Rough figures, taken from calculations and perturbed at random.

This section concerns a film of BAs(100) [F-43m] on Ag2SiS3(001) [P21/c], whose barrier height for electrons going from Ag2SiS3 to BAs in approximate r²SCAN+rVV10 with HSE06 band edges is about 0.88 eV.
For a missing O atom complexed with a missing Hf atom (v_O–v_Hf) in m-hafnia (remark: the host may rearrange around v_Hf–v_O(0)), we find the approximate DFT-HSE06 metastable acceptor level (0/-) below E_c to be about 4.03 eV.
Modelling Ti migration by the vacancy mechanism in Nb (Im-3m, bcc, on Nb's site, paired with a vacancy of Nb) with approximate DFT-r2SCAN, one finds that the solute–vacancy pair binding energy (negative = repulsive) is 0.1 eV.
Evaluating the interface segregation energy with respect to a bulk-like site in Si0.5Ge0.5 for interstitial Li at the Si0.5Ge0.5/Ge(001) interface (1.55×10¹⁴ per cm²) (remark: the alloy is an ordered stand-in) with approximate DFT-HSE06 gives 0.14 eV.
The migration energy barrier E_m parallel to the (0 0 1) plane obtained with approximate DFT-HSE06 for vacancy-assisted diffusion of substitutional Sn on Si sites in silicon carbide (P63mc, 4H, charge state 0, unpaired electrons: 2) is 5.9 eV.
The approximate DFT-r2SCAN ΔE relative to the closest pair (lowest found, q = +2, d = 3.94 Å) for Sn substituting for Ga complexed with F substituting for O (Sn_Ga–F_O) in IGZO (P2/m, an ordered alloy) is -0.34 eV.
